At the ML-r²SCAN with HSE06 band edges level, MgIr2 on Si(001) (remark: this method failed a lab check) shows an electron injection barrier of 0.58 eV.

According to ML-r2SCAN, non-crystalline Zn$_{0.76}$B$_{0.19}$Ge$_{0.05}$O$_{0.129}$N$_{0.677}$ (remark: a learned potential made the glass) has a static dielectric constant of 12.6.

According to ML-r²SCAN+rVV10 with HSE06 band edges, C2/c ZnSiO3(100) on Cmcm BaZnOS(110) has a valence band offset of the film with respect to the substrate of -2.52 eV.

According to ML-r2SCAN, MnNiPtGa (space group F-43m) has a plasma frequency of 6.72 eV.

At the ML-r2SCAN level, Ge in dilute solid solution in aluminum shows a heat of solution ΔH$_{sol}$ from the pure element of 0.68 eV.

At the ML-r²SCAN+U on a learned potential's paths level, vacancy-mediated barium self-diffusion in hexagonal Mo$_3$Ba$_2$O$_8$ (space group P6$_3$mc) (ion charge: 2, path: the easiest) shows a migration energy ΔE$_m$ of 1.14 eV.

According to ML-r²SCAN and r²SCAN+rVV10, triclinic AgCsTe (space group P$\bar{1}$) has a low-frequency dielectric constant of 8.8.

At the ML-r2SCAN level, a-Zr$_{46}$Mg$_{33}$Al$_{21}$ (remark: a learned potential made the glass; the modulus is about 15% above a fully relaxed glass's) shows a tensile modulus of 75 GPa.